Compound  Space group  Case  Theory  Remark  Result
film of a-Al$_{0.7}$Ba$_{0.3}$Se$_{0.98}$N$_{0.25}$ on 4H-SiC  -  -  ML-r²SCAN with hybrid band edges  a learned potential made the glass; this method failed a lab check  electron injection barrier 0.56 eV
pyrochlore O$_{7}$Pr$_{2}$Pt$_{2}$  -  -  ML-r²SCAN  -  directionally averaged lattice thermal conductivity κ$_{l}$ at 300 K for a monoisotopic composition (Peierls–Boltzmann equation, r2SCAN) 14.1 W/mK
amorphous Te$_{0.67}$Si$_{0.26}$Ge$_{0.07}$O$_{2}$  -  -  ML-r²SCAN  a learned potential made the glass  ε(0) 14.4
Be$_{4}$InMg$_{5}$  Pmma  -  ML-r²SCAN  -  K$_{0}$ 58 GPa
Co  Fm-3m  dilute Rh solute  ML-r²SCAN  -  enthalpy of solution from the pure element 0.24 eV
cubic SrF$_{2}$(110)/cubic Sc$_{4}$C$_{3}$(110) junction  -  -  ML-r²SCAN+rVV10  this method failed a lab check  W$_{sep}$ 1.32 J m⁻²
BiSb$_{3}$Tb$_{2}$Te$_{14}$Tl$_{2}$  P222  -  ML-r²SCAN+rVV10  -  K$_{0}$ 29.0 GPa
amorphous Lu33Bi30Ti24La13 oxide  -  -  ML-r²SCAN+rVV10  a learned potential made the glass  E-modulus 81 GPa